Estimates for ideal, clean interfaces

Crystal  Method  Remark  Result
CrVO4-type InVO4 (001) covered by body-centered cubic Mo (110)  surrogate r²SCAN+rVV10  this method failed a lab check: work of separation  interface separation energy 2.6 J m-2
P63/mcm Hf5Ge3(10-11) on Fm-3m CoSi2(111)  surrogate r²SCAN+rVV10  -  interface separation energy 3.4 J m-2
Immm Sr2PdO3(001) on Cmcm DyCl3(001)  surrogate r²SCAN+rVV10  -  interface separation energy 0.4 J m-2
P-3m1 PtSe2(0001) on P63/mmc Pt2Si3(0001)  surrogate r²SCAN+rVV10  -  interface separation energy 1.3 J m-2
SnO2 (110)–Ce (111) interface  surrogate r²SCAN+rVV10  this method failed a lab check: a work of adhesion's change between two substrates  work of interfacial separation per unit area 3.2 J m-2
β-silicon nitride-type Si3N4 (0001)–TiN (001) interface  surrogate r²SCAN+rVV10  this method failed its lab check  work of interfacial separation per unit area 1.7 J m-2
cubic BeS (110) covered by cubic Mo3Ge (100)  surrogate r²SCAN+rVV10  this method failed a lab check: work of separation  interface separation energy 1.5 J m-2
cubic BeSe (110) covered by cubic BaNbO3 (110)  surrogate r²SCAN+rVV10  this method failed a lab check: work of separation  interface separation energy 1.4 J m-2
orthorhombic LaRh (010) covered by anti-ThCr2Si2-type Gd2BiO2 (101)  surrogate r²SCAN+rVV10  -  interface separation energy 1.3 J m-2
Ru-terminated RuSi (111)–Pt (111) interface  surrogate r²SCAN+rVV10  this method has passed no lab check, and failed one on pairs that react  work of interfacial separation per unit area 3.8 J m-2
hexagonal LaCu2 (10-10) covered by tetragonal TiH2 (101)  surrogate r²SCAN+rVV10  -  interface separation energy 1.9 J m-2
tetragonal K2PdCl4 (001) covered by orthorhombic BaPd (010)  surrogate r²SCAN+rVV10  this method failed a lab check: work of separation  interface separation energy 1 J m-2
NaTaO3 (120)–Ir (001) interface  surrogate r²SCAN+rVV10  this method failed a lab check: a work of adhesion's change between two substrates  work of interfacial separation per unit area 1.3 J m-2
Fm-3m Pb(100) on Fm-3m ScS(100)  surrogate r²SCAN+rVV10  -  interface separation energy 0.7 J m-2
cubic LaZn (110) covered by TaN (10-10) [P-62m]  surrogate r²SCAN+rVV10  -  interface separation energy 3.8 J m-2
cubic Mg2Ge (111) covered by cubic SrF2 (110)  surrogate r²SCAN+rVV10  -  interface separation energy 0.9 J m-2
Pm-3m SrZrO3(100) on R-3m RbNdSe2(10-11)  surrogate r²SCAN+rVV10  -  interface separation energy 0.7 J m-2
F-43m YPtSb(110) on Fm-3m BaO(100)  surrogate r²SCAN+rVV10  -  interface separation energy 1 J m-2
CsCl-type YbPd (111) covered by hexagonal Hf5Ge3 (0001)  surrogate r²SCAN+rVV10  -  interface separation energy 3.8 J m-2
hexagonal SrPd5 (0001) covered by tetragonal NbTe4 (111)  surrogate r²SCAN+rVV10  -  interface separation energy 2.2 J m-2
H-phase Ti2AlN (0001) covered by hexagonal Hf5Ge3 (0001)  surrogate r²SCAN+rVV10  -  interface separation energy 4.1 J m-2
Fm-3m ZrN(100) on R32 Ni3Se2(10-11)  surrogate r²SCAN+rVV10  -  interface separation energy 1.6 J m-2
tetragonal PbTiO3 (100) covered by tetragonal Rb2CaH4 (001)  surrogate r²SCAN+rVV10  -  interface separation energy 0.6 J m-2
α-BaCu2Se2 (101) covered by orthorhombic BaPd (010)  surrogate r²SCAN+rVV10  this method failed a lab check: work of separation  interface separation energy 1 J m-2